crystal & method & remark & work of adhesion W_ad for rigid separation [J/m²] \\
\hline
PdLu/a-SiO2 & ML-DFT (r2SCAN) & a learned potential made the glass & 1.9 \\
AuPd/a-SiO2 & ML-DFT (r2SCAN) & a learned potential made the glass & 0.2 \\
largely disordered AgTi/a-Al2O3, interfacial oxygen 2 nm⁻² & ML-DFT (r2SCAN) & a learned potential made the glass & 2.7 \\
Co3Mo/a-SiO2 & ML-DFT (r2SCAN) & a learned potential made the glass & 1.1 \\